These calculated values have been blurred a little, so none is exact.

The association energy for neutral defects (> 0 is attractive) that approximate DFT-HSE06 assigns to the (Mg_Ga–Si_Ga) defect complex in monoclinic Ga₂O₃ is about 4.2 eV.
As for the (F_O–Nᵢ) defect complex in monoclinic HfO₂ (#14) (remark: F_O–N_i can rearrange into a lower defect; N_i can rearrange into a lower defect), the association energy for neutral defects (> 0 is attractive) with approximate DFT-HSE06 comes out at about 3.72 eV.
Next is Al on Hf's site next to Zr on Hf's site in HfO2 (Pca21), where approximate DFT-HSE06 puts the association energy for neutral defects (> 0 is attractive) at 0.06 eV.
Q: What is the approximate DFT-HSE06 association energy for neutral defects (> 0 is attractive) for interstitial H next to interstitial O in zinc-blende SiGe (F-43m, an ordered alloy)? A: about 0.43 eV.
Density functional theory with approximate DFT-HSE06 puts the association energy for neutral defects (> 0 is attractive) for the (Al_Zr–v_O) defect complex in hafnium zirconium oxide HfZrO₄ (#7, an ordered alloy) at 3.6 eV.
Turning to Al on Ga's site next to Si on Ga's site in β-Ga2O3 (C2/m), the approximate DFT-HSE06 association energy for neutral defects (> 0 is attractive) amounts to about 0.40 eV.
For the association energy for neutral defects (> 0 is attractive) of the (v_Si–v_Si) defect complex in diamond cubic Si, approximate DFT-HSE06 yields about 2.7 eV.
Approximate DFT-HSE06 association energy for neutral defects (> 0 is attractive) for the (O_C–Nᵢ) defect complex in 4H-SiC (#186) (remark: O_C–N_i(0) can rearrange into a lower defect; O_C–N_i can rearrange into a lower defect; N_i can rearrange into a lower defect): about 3.31 eV.
Property: association energy for neutral defects (> 0 is attractive); system: the (Sc_Hf–v_O) defect complex in hafnium oxide HfO₂ (#29); approximate DFT-HSE06 value: 3.8 eV.
The association energy for neutral defects (> 0 is attractive) for the (Si_Ga–Sn_Ga) defect complex in wurtzite GaN, according to approximate DFT-HSE06, is about 0.13 eV.
Approximate DFT-HSE06 | the (N_O–Zn_Ga) defect complex in indium gallium zinc oxide InGaZnO₄ (#10, an ordered alloy) | association energy for neutral defects (> 0 is attractive) | 1.28 eV
Using approximate DFT-HSE06, we find that the association energy for neutral defects (> 0 is attractive) for the (Al_Ga–F_O) defect complex in indium gallium zinc oxide InGaZnO₄ (#10, an ordered alloy) is about -0.03 eV.
[approximate DFT-HSE06] The association energy for neutral defects (> 0 is attractive) for the (Al_Si–S_Si) defect complex in Si-I is 2.41 eV.
The approximate DFT-HSE06 data give the association energy for neutral defects (> 0 is attractive) for the (S_C–Si_C) defect complex in 4H-SiC (#186) as 0.28 eV.
